Output of a DFT surrogate for materials that may not exist

* Hf4Mo5 (C2/m, monoclinic): ML-DFT-r2SCAN imaginary part of the dielectric constant due to interband transitions at 0.75 eV 60